| formula | space group | theory | elastic constant (C12) [GPa] |
|---|---|---|---|
| SrErAg3 | Cmcm | ML-DFT-r2SCAN | 42 |
| La6Al2AsTe3 | C2/m | ML-r2SCAN+rVV10 | 28 |